Estimated by a model fitted to DFT

the PtGe(001)/Pd(110) interface was studied in estimated r2SCAN+rVV10, where its work of separation equals 3.7 J/m².
Within estimated r2SCAN+rVV10, the Cu2CdGeTe4(001)/cubic CdSe(100) interface is found to have a work of separation of 1 J/m².